Machine-learning estimates, not calculations

compound	functional	remark	interfacial work of separation [J m⁻²]
HfSi (210)/SrGd₂O₄ (001) interface	estimated r2SCAN+rVV10	this method failed a lab check: work of separation	1.1
Fd-3m TiW(110) [bcc (110)] on Fm-3m Au(100)	estimated r2SCAN+rVV10	-	4.1
Pm-3m ScRh3(110) on Fm-3m HfC(100)	estimated r2SCAN+rVV10	-	3.2
Sc₂C (0001)/hexagonal NbN (101̄1) interface	estimated r2SCAN+rVV10	-	2.8
V₅Si₃ (110)/MgSe₂ (110) interface	estimated r2SCAN+rVV10	this method failed a lab check: work of separation	2.8
Ni₃Ge (100)/BaAg₅ (112̄1) interface	estimated r2SCAN+rVV10	-	2.8
TiN (100)/BeO₂H₂ (001) interface	estimated r2SCAN+rVV10	this method failed a lab check: work of separation	0.5
Pd₄S (100)/TaNi₃ (001) interface	estimated r2SCAN+rVV10	-	4
I4/mmm Mn2Au(103) on Fm-3m YPo(100)	estimated r2SCAN+rVV10	-	1.6
Ag(001) on La2SiO5(100) (X1 oxyorthosilicate structure)	estimated r2SCAN+rVV10	this method failed a lab check: a work of adhesion's change between two substrates	0.8
Nb₃B₂ (100)/ZrS₂ (0001) interface	estimated r2SCAN+rVV10	this method failed a lab check: work of separation	1.9
TaN (101̄1) (P6̄m2)/ThO₂ (111) interface	estimated r2SCAN+rVV10	this method failed a lab check: work of separation	2